Estimated by a model fitted to DFT

## CaSnO3(001)/Os(0001) interface
ML-estimated r2SCAN+rVV10 results
remark: this method failed a lab check: a work of adhesion's change between two substrates
work of separation (WoS): 2.07 J/m²

## R-3c LaCuO3(10-14) on Fm-3m Cu(110)
ML-estimated r2SCAN+rVV10 results
work of interfacial separation: 2.32 J/m²